ML estimates for materials that may not exist.

ML-r2SCAN+rVV10 run on amorphous Hf32Te68 (remark: a learned potential made the glass) finished: ρ = 7.6 g/cm³